Rough figures, taken from calculations and perturbed at random

## α-Al2O3, O monovacancy directly beside the Mg_Al substitutional defect
approximate HSE06 results
energy gain upon Mg_Al(-1) + v_O(+1) → Mg_Al–v_O(0): 0.83 eV

## monoclinic HfO2 (P21/c), nearest-neighbor pair of interstitial fluorine and a C_O substitution
approximate HSE06 results
remark: the host may rearrange around C_O–F_i(-1); C_O–F_i can rearrange into a lower defect
transition level above valence band (0/-1): 3.68 eV